Estimates from a network trained on simulations (not simulated directly):

crystal & symmetry & method & modulus of elasticity in tension [GPa] \\
\hline
SnFe2Y3Ge4 & P4/nmm & ML-DFT-r2SCAN & 115 \\
MnZrSb2 & P-3m1 & ML-DFT-PBEsol & 126 \\
Nb15MnErBa7O48 & P1 & ML-DFT-r2SCAN & 124 \\
Al6GaPd & I422 & ML-DFT-r2SCAN & 82 \\
La2Mn3Zn2Cu4AsO12 & Cm & ML-DFT-r2SCAN & 115 \\
Zr3Ge3Pd7 & R-3m & ML-DFT-r2SCAN & 157 \\
Mn3Fe4Co9 & Pm-3m & ML-DFT-r2SCAN & 293 \\
BeMn3B5 & R32 & ML-DFT-r2SCAN & 437 \\